Within ML-r²SCAN, MgMoTeO6 [P-31c] (at 300 K) is found to have a CV per unit volume of 2.62 MJ/(m³ K).
Within ML-r²SCAN, U2Tc3Si5 [#128] is found to have a reflection dip wavelength λ_dip of 488 nm.
Ga2TiO4 [#194] (at T = 300 K) was studied in ML-r²SCAN, where its κL at 100 nm grain size equals 8.5 W m⁻¹ K⁻¹.
BaCu(AsO4)F [#19] was studied in ML-r2SCAN+U, where its magnetization equals 0.088 T.